Rough figures, taken from calculations and perturbed at random

At the approximate hybrid DFT (HSE06) level, a C_N-C_N pair in alpha-GaN shows an E_c − ε(2-/-) of 1.48 eV. According to approximate hybrid DFT (HSE06), a Hf_Si-O_N pair in beta-Si3N4 has a complex binding energy (positive means attraction) for Fermi energy at the valence band edge of 0.95 eV. According to approximate hybrid DFT (HSE06), a S_Si-V_Si pair in diamond cubic Si (Fd-3m, cubic) has a complex binding energy (positive means attraction) for S_Si (q = 0) + V_Si (q = -1) -> (S_Si–V_Si) (q = -1) of 2.5 eV. At the approximate hybrid DFT (HSE06) level, a B_C-F_C pair in 4H-SiC shows a complex binding energy (positive means attraction) for Fermi energy at the conduction band edge of 0.43 eV. According to approximate hybrid DFT (HSE06), a C_O-N_O pair in alpha-Al2O3 (R-3c, rhombohedral) has a complex binding energy (positive means attraction) for C_O (q = -2) + N_O (q = -1) -> (C_O–N_O) (q = -3) of -0.3 eV. According to approximate hybrid DFT (HSE06), Br migration by the interstitial mechanism in TiO2 (P42/mnm) (rutile, charge +1) has an E_m (3D) of 1.15 eV. At the approximate hybrid DFT (HSE06) level, a Mg_Zr-H_i pair in baddeleyite (ZrO2) (remark: the host may rearrange around Mg_Zr–H_i(+1)) shows a complex binding energy (positive means attraction) for Mg_Zr (q = 0) + H_i (q = +1) -> (Mg_Zr–H_i) (q = +1) of 0.34 eV. According to approximate hybrid DFT (HSE06), S on As's site next to a vacancy of As in CuAu-I ordered InGaAs2 (P-4m2) (an ordered alloy) has an ε(0/2+) − E_v of 0.2 eV. At the approximate hybrid DFT (HSE06) level, a Zn_Ga-V_Ga pair in zinc blende GaSb (F-43m, cubic) (remark: the host may rearrange around Zn_Ga–v_Ga(0)) shows a complex binding energy (positive means attraction) for Fermi energy at the valence band edge of 0.03 eV. According to approximate hybrid DFT (HSE06), a S_Ge-V_Ge pair in diamond-cubic Ge has a complex binding energy (positive means attraction) for S_Ge (q = +2) + V_Ge (q = -1) -> (S_Ge–V_Ge) (q = +1) of 2.02 eV. At the approximate hybrid DFT (HSE06) level, B on Ge's site next to interstitial H in zinc-blende SiGe (F-43m) (an ordered alloy) shows an ε(2-/0) − E_v of 0.54 eV. At the approximate DFT (r2SCAN) level, vacancy-assisted diffusion of substitutional Y on Hf sites in polar orthorhombic HfO2 (q=-5) (remark: The r2SCAN search in the smaller supercell gave a path whose top lies 0.7 eV above this path's highest saddle in that same cell; The guest and the vacancy have formal charges of one sign, so they may repel, and be kept together only by the definition) shows a migration barrier along [0 0 1] of 2.13 eV. At the approximate hybrid DFT (HSE06) level, Hf on Ga's site next to Li on Ga's site in β-Ga2O3 (C2/m) shows a complex binding energy (positive means attraction) for Hf_Ga (q = +1) + Li_Ga (q = -2) -> (Hf_Ga–Li_Ga) (q = -1) of 1.13 eV. At the approximate hybrid DFT (HSE06) level, a Cl_Te-Na_Cd pair in sphalerite-type CdTe shows a complex binding energy (positive means attraction) for Fermi energy at the valence band edge of 0.53 eV. According to approximate hybrid DFT (HSE06), a N_O-V_O pair in tetragonal GeO2 has an E_c − ε(+/2+) of 2.8 eV. At the approximate hybrid DFT (HSE06) level, a Zr_Si-V_O pair in quartz (SiO2) (P3_221, trigonal) (remark: Zr_Si–v_O(+2) may not be converged) shows a complex binding energy (positive means attraction) for Fermi energy at the valence band edge of 1.86 eV. At the approximate hybrid DFT (HSE06) level, a Be_B-Si_As pair in cubic BAs shows a complex binding energy (positive means attraction) for Be_B (q = -1) + Si_As (q = -1) -> (Be_B–Si_As) (q = -2) of -1.41 eV. According to approximate DFT (r2SCAN), Pd diffusing interstitially in bulk 2H-WSe2 (q=0) has a migration barrier within the (0 0 1) plane of 0.44 eV. According to approximate DFT (r2SCAN), vacancy-assisted diffusion of substitutional Si on Mo sites in bcc Mo has an E_m (3D) of 1.46 eV. According to approximate hybrid DFT (HSE06), N on O's site next to a vacancy of O in bixbyite In2O3 (Ia-3) (remark: the host may rearrange around N_O–v_O(+4)) has an ε(+/4+) − E_v of 0.87 eV. At the approximate hybrid DFT (HSE06) level, a N_O-Y_Zr pair in ordered Hf0.5Zr0.5O2 (Pc, monoclinic) (modeled as an ordered alloy) shows a complex binding energy (positive means attraction) for neutral defects of 1.38 eV. At the approximate hybrid DFT (HSE06) level, a Ca_La-V_La pair in rhombohedral perovskite LaAlO3 (remark: the host may rearrange around Ca_La–v_La(+1); a lower state of Ca_La–v_La(+1) may be missing; the host may rearrange around Ca_La–v_La(0)) shows an ε(0/+) − E_v of 0.35 eV. According to approximate hybrid DFT (HSE06), a Cl_O-In_Zn pair in zincite (ZnO) has a complex binding energy (positive means attraction) for Cl_O (q = +1) + In_Zn (q = +1) -> (Cl_O–In_Zn) (q = +2) of -0.92 eV. According to approximate DFT (r2SCAN), Mn diffusing interstitially in tetragonal SrTiO3 (q=+3, unpaired electrons: 4) has an E_m (3D) of 1.3 eV.